Estimates for ideal, clean interfaces

When Ibam V6Si5(011) on P-421m BaSe3(100) is calculated with ML-estimated r²SCAN+rVV10 (remark: this method failed a lab check: work of separation), the work per unit area to separate the interface into two free surfaces is 2.04 J m⁻².
When fcc Co(100) covered by orthorhombic Pt$_{3}$Ge$_{2}$(001) is calculated with ML-estimated r²SCAN+rVV10, the work per unit area to separate the interface into two free surfaces is 2.81 J m⁻².
We ran ML-estimated r²SCAN+rVV10 on orthorhombic W$_{2}$C(010) covered by hexagonal WC(11-20) and found that its work per unit area to separate the interface into two free surfaces is 5.69 J m⁻².
When hexagonal GaS(0001) covered by hexagonal PdTe(10-11) is calculated with ML-estimated r²SCAN+rVV10 (remark: this method failed a lab check: work of separation), the work per unit area to separate the interface into two free surfaces is 0.31 J m⁻².
We ran ML-estimated r²SCAN+rVV10 on tetragonal K$_{2}$MgH$_{4}$(001) covered by tetragonal LuPO$_{4}$(110) and found that its work per unit area to separate the interface into two free surfaces is 0.35 J m⁻².
When cubic Cu$_{3}$TaSe$_{4}$(110) covered by cubic CaF$_{2}$(110) is calculated with ML-estimated r²SCAN+rVV10, the work per unit area to separate the interface into two free surfaces is 0.56 J m⁻².
When monoclinic GdNbO$_{4}$(110) covered by orthorhombic KO(110) is calculated with ML-estimated r²SCAN+rVV10, the work per unit area to separate the interface into two free surfaces is 1.43 J m⁻².
We ran ML-estimated r²SCAN+rVV10 on CaFe2O4-type SrY$_{2}$O$_{4}$(100) covered by cubic BeS(111)B and found that its work per unit area to separate the interface into two free surfaces is 1.31 J m⁻².